Note: every value here is a machine-learned estimate of the named method's result; none was calculated or measured. Some random noise has been added.

The dopant segregation energy (best interface site relative to the semiconductor interior, negative if the interface is preferred) that ML-estimated r2SCAN assigns to an interface between Lu5Si3 (relaxed from COD 7222809) and Si (001) containing the beryllium-on-Si substitution (remark: an idealized interface) is about -1.85 eV.
Checked the ML-estimated r2SCAN solute segregation energy (energy with the dopant at its preferred interface site less that with it in the semiconductor) for one cobalt atom in an interstitial position at the plane of contact between Er3Si5 and Si (110) (remark: an idealized interface) and got -2.0 eV.
For a single palladium interstitial at the plane of contact between YCu2 and SiGe (001) (remark: an idealized interface), we find the ML-estimated r2SCAN bulk-to-interface transfer energy (dopant energy at the best interface site minus that in the semiconductor) to be -2.7 eV.
In ML-estimated r2SCAN, the segregation energy (negative when the best interface site is more stable than a site inside the semiconductor) associated with one manganese atom in an interstitial position at the boundary between Ge (001) and a film of Sc (hcp) (remark: an idealized interface) is -2.0 eV.
In ML-estimated r2SCAN, the interface segregation energy (referenced to the dopant inside the semiconductor, negative if the best interface site attracts it) associated with a substitutional antimony atom at the boundary between Ge (001) and a film of Al2Si2O7 (remark: an idealized interface; a learned potential made the glass) is -1.5 eV.
In ML-estimated r2SCAN, the interfacial segregation energy (energy at the preferred interface site, taking the semiconductor interior as zero) associated with interstitial nickel at the buried interface of Ca0.8Ge0.2O1.2-covered SiGe (001) (remark: an idealized interface; a learned potential made the glass) is about 0.3 eV.
Our ML-estimated r2SCAN estimate of the segregation energy (energy change on moving the dopant from inside the semiconductor to its most stable interface site) for substitutional germanium placed at the ScRu-on-Si (111) interface (remark: an idealized interface) is about -0.33 eV.
According to ML-estimated r2SCAN, the segregation energy (energy change on moving the dopant from inside the semiconductor to its most stable interface site) for an interstitial nickel atom placed at the Pt2Sn3 (relaxed from COD 1522860)-on-Si (110) interface (remark: an idealized interface) equals -1.1 eV.
The ML-estimated r2SCAN functional places the interfacial segregation energy for boron substituting for Si at the plane of contact between Rh2Ge (Co2Si type) and Si (001) (remark: an idealized interface) at -0.2 eV.
Q: What is the ML-estimated r2SCAN segregation energy (negative when the best interface site is more stable than a site inside the semiconductor) for the Co_i defect where Y5Sn3 meets Si (001) (remark: an idealized interface)? A: -1.7 eV.
Density functional theory with ML-estimated r2SCAN puts the best-site segregation energy (interface minus semiconductor interior) for an extra hydrogen atom between lattice sites at the junction of ErSi (CrB type) and Ge (110) (remark: an idealized interface) at -1.6 eV.
Method: ML-estimated r2SCAN; property: solute segregation energy (energy with the dopant at its preferred interface site less that with it in the semiconductor); structure: one iron atom in an interstitial position in the interfacial region of NbIr3 (relaxed from COD 1538111)/Ge (110) (remark: an idealized interface); value: about -2.5 eV.
If you need the best-site segregation energy for interstitial copper where CoSi2 meets Ge (110) (remark: an idealized interface), ML-estimated r2SCAN gives -1.4 eV.
The ML-estimated r2SCAN number for the dopant segregation energy (best interface site relative to the semiconductor interior, negative if the interface is preferred) of the oxygen interstitial at the plane of contact between Li and Si (111) (remark: an idealized interface) is -2.47 eV.
The ML-estimated r2SCAN result for the segregation energy (negative when the best interface site is more stable than a site inside the semiconductor) of substitutional nitrogen at the boundary between Si (001) and a film of HfSn (remark: an idealized interface) is -2.9 eV.
In ML-estimated r2SCAN, the segregation energy (negative when the best interface site is more stable than a site inside the semiconductor) associated with NiGe on Si (111) with one vanadium atom in an interstitial position at the interface (remark: an idealized interface) is -1.9 eV.
The segregation energy per atom (most stable interface position minus a position inside the semiconductor) obtained with ML-estimated r2SCAN for tellurium on the Ge sublattice in the interfacial region of V5Si3/Ge (001) (remark: an idealized interface) is about -3.0 eV.
